Estimates for ideal, clean interfaces

tetragonal V₈N(100) on cubic LuRh₂(110) was studied in ML-estimated r2SCAN+rVV10, where its work of separation equals 5.06 J/m².
Within ML-estimated r2SCAN+rVV10, cubic SrPd₂(111) on hexagonal Ta₄AlC₃(0001) is found to have a work of separation of 2.6 J/m².
Within ML-estimated r2SCAN+rVV10, cubic Au(110) on hexagonal NiAs(101̄1) is found to have a work of separation of 2.12 J/m².
Within ML-estimated r2SCAN+rVV10, Pbcn FeAl3Si2(110) on P63/mmc BaAgP(10-10) (remark: this method failed a lab check: work of separation) is found to have a work of separation of 1.18 J/m².
cubic TiC(100) on orthorhombic K₂SO₄(001) was studied in ML-estimated r2SCAN+rVV10 (remark: this method failed a lab check: work of separation), where its work of separation equals 0.32 J/m².
hexagonal ThNi₂(0001) on cubic Ca(111) was studied in ML-estimated r2SCAN+rVV10, where its work of separation equals 3.14 J/m².
monoclinic Ni₅Ge₃(110) on orthorhombic Ca₃Ti₂O₇(110) was studied in ML-estimated r2SCAN+rVV10 (remark: this method failed a lab check: work of separation), where its work of separation equals 1.19 J/m².
TiSi₂(010) (Fddd) on cubic TiCoSb(110) was studied in ML-estimated r2SCAN+rVV10 (remark: this method failed a lab check: work of separation), where its work of separation equals 2.75 J/m².
Within ML-estimated r2SCAN+rVV10, P-3m1 Ag2F(10-10) on P42/mnm FeF2(101) (remark: this method failed a lab check: work of separation) is found to have a work of separation of 0.93 J/m².
Cmcm Fe3Al2Si4(010) on R-3 BaSnF6(01-12) was studied in ML-estimated r2SCAN+rVV10 (remark: this method failed a lab check: work of separation), where its work of separation equals 1.79 J/m².
Within ML-estimated r2SCAN+rVV10, rhombohedral PtTe(0001) on orthorhombic BaI₂(001) (remark: this method failed a lab check: work of separation) is found to have a work of separation of 0.31 J/m².
Im-3m K(110) on P42/mnm ZnF2(100) was studied in ML-estimated r2SCAN+rVV10 (remark: this method failed a lab check: work of separation), where its work of separation equals 0.9 J/m².